Q: What does ML-HSE06 give for N_Ga in ordered Ga0.5Al0.5N in I-42d (remark: further charges may be stable)?
A: The (+/0) defect level above the top of the valence band is 2.17 eV.

Q: What does ML-HSE06 give for C_i in SrB5C2N3 in Cmcm (remark: further charges may be stable)?
A: The (+/0) defect level above the top of the valence band is 0.53 eV.

Task: estimate the ML-r²SCAN with HSE06 band edges result for Te_Sb in Hf2Pd2AlSb in I-42d (remark: further charges may be stable).
Answer: (+/0) defect level above the top of the valence band 0.66 eV

Q: What does ML-DD-RSH-CAM give for V_S in Y3LuS6 in Cmc2_1 (remark: further charges may be stable)?
A: The (+/0) defect level above the top of the valence band is 2.91 eV.

Q: What does ML-HSE06 give for interstitial O in ScNbO4 in P2/c (remark: further charges may be stable)?
A: The (+/0) defect level above the top of the valence band is 1.20 eV.

Task: estimate the ML-HSE06 result for C_O in AgCuAl2O4 in P-6m2 (remark: further charges may be stable).
Answer: (+/0) defect level above the top of the valence band 0.27 eV

Q: What does ML-HSE06 give for Na_Al in NaIn3Al4Se8 in Pm (remark: further charges may be stable)?
A: The (+/0) defect level above the top of the valence band is 0.04 eV.

Q: What does ML-DD-RSH-CAM give for Te_Zn in Mg2ZnTe3 in Cc (remark: further charges may be stable)?
A: The (+/0) defect level above the top of the valence band is 0.96 eV.

Q: What does ML-HSE06 give for F on Tl's site in Na3TlF6 in R-3 (remark: further charges may be stable)?
A: The (+/0) defect level above the top of the valence band is 1.50 eV.

Q: What does ML-r²SCAN with HSE06 band edges give for Si on Hf's site in Na2HfSi2O7 in P-1 (remark: further charges may be stable)?
A: The (+/0) defect level above the top of the valence band is 1.33 eV.

Task: estimate the ML-HSE06 result for V_Cu in La3CuSiS7 in P6_3 (remark: further charges may be stable).
Answer: (+/0) defect level above the top of the valence band 0.23 eV

Q: What does ML-HSE06 give for Br_S in ordered Mg0.25Zn0.5Cd0.25S in I-42m (remark: further charges may be stable)?
A: The (+/0) defect level above the top of the valence band is 3.22 eV.

Q: What does ML-r²SCAN+rVV10 with HSE06 band edges give for F on S's site in ZnCo4WS7 in P63/mmc (remark: further charges may be stable)?
A: The (+/0) defect level above the top of the valence band is 0.98 eV.

Q: What does ML-r²SCAN+rVV10 with HSE06 band edges give for V_As in InGa2As3 in Cc (remark: further charges may be stable)?
A: The (+/0) defect level above the top of the valence band is 0.64 eV.

Q: What does ML-r²SCAN with HSE06 band edges give for O vacancy in MgSn2O3 in Pnma (remark: further charges may be stable)?
A: The (+/0) defect level above the top of the valence band is 0.59 eV.

Task: estimate the ML-r²SCAN+rVV10 with HSE06 band edges result for Cl vacancy in AuICl6 in P21 (remark: further charges may be stable).
Answer: (+/0) defect level above the top of the valence band 0.95 eV